Estimated by a model fitted to DFT

beta-Ga2O3 [C2/m], Nb_Ga-Li_i pair / estimated HSE06 / Fermi-level-dependent binding energy at the conduction band's bottom: 0.1 eV
cubic BAs, interstitial oxygen beside substitutional nitrogen on the arsenic sublattice / ML-predicted HSE06 (remark: shallow levels aren't counted) / thermodynamic 0/-1 level above the valence band: 1.62 eV
Al2O3 [C2/m], +3 state of interstitially diffusing N, θ-phase / ML-estimated r2SCAN / migration barrier: 1.18 eV
HfSiO4, interstitial Bi atoms in charge state +5, zircon-type / estimated HSE06 / migration barrier: 1.65 eV
diamond cubic Si [Fd-3m], one Fe atom in an interstitial position and one Na atom in place of a host Si atom on neighbouring sites / surrogate HSE06 / binding energy of the complex formed via Na_Si(-1) + Fe_i(0) → Na_Si–Fe_i(-1): 1.01 eV
Hf0.5Zr0.5O2 in hafnia's polar orthorhombic form, with Hf and Zr in alternate (001) planes, complex of a single Sr atom replacing Hf and Al substituting for Hf at nearest-neighbour separation / estimated HSE06 (remark: shallow levels aren't counted) / 0/-1 thermodynamic level (from VBM): 1.03 eV
bixbyite In2O3 [Ia-3], vacancy of O next to interstitial vanadium (V, which isn't a vacancy) / estimated HSE06 / association energy for (V_{O}-vanadium_{i})[1+] formed from V_{O}[1+] + vanadium_{i}[1+] + e⁻ (positive = bound): 0.7 eV
wurtzite GaN [P63mc], Be_Ga-H_i complex / surrogate HSE06 / complex binding energy, Be_Ga(-1) + H_i(+1) → Be_Ga–H_i(0): 1.64 eV
YF3 [Pnma], Br migration by the interstitial mechanism, orthorhombic, charge -1 / surrogate r2SCAN / hopping barrier for long-range diffusion: 0.85 eV
polar orthorhombic HfO2, Cu on Hf's site next to Zr on Hf's site / surrogate HSE06 / binding energy, neutral complex from neutral partners: 0.12 eV
α-quartz SiO2, As occupying one Si site adjacent to one Li atom in an interstitial position / estimated HSE06 (remark: shallow levels aren't counted) / thermodynamic charge transition level (+1/0) from the valence band: 2.85 eV
BeO, interstitial Ru atoms in charge state 0, wurtzite / ML-estimated HSE06 / migration barrier: 1.05 eV
ceria (CeO2) [Fm-3m], complex of Be in place of one Ce atom and In at a Ce site / ML-predicted HSE06 / binding energy (attraction positive) for Be_Ce(-2) + In_Ce(-1) → Be_Ce–In_Ce(-3): 0.16 eV
wurtzite ZnO, extra Cu atom between lattice sites immediately neighbouring a vacant O site / ML-HSE06 / binding energy of the complex formed via v_O(+2) + Cu_i(+2) → v_O–Cu_i(+4): -1.53 eV
β-Si3N4 [P63/m], complex of the N vacancy and a vacancy on the N site / ML-estimated HSE06 (remark: shallow levels aren't counted) / ε(-3/-4) measured down from the conduction band edge: 0.08 eV
wurtzite AlN [P63mc], nearest-neighbour configuration of the Mn_Al substitutional defect and the B-on-Al substitution / ML-predicted HSE06 (remark: shallow levels aren't counted) / transition level above valence band (+2/+1): 0.84 eV